These calculated values have been blurred a little, so none is exact

θ-Al2O3, Ga replacing an Al atom paired with a V_Al vacancy
functional: approximate HSE06
binding energy (attraction positive) for Ga_Al(0) + v_Al(-2) → Ga_Al–v_Al(-2): -0.04 eV